Within ML-r²SCAN, Li2Th2B3PO12 (I-43d) is found to have a high-frequency dielectric constant of 3.40.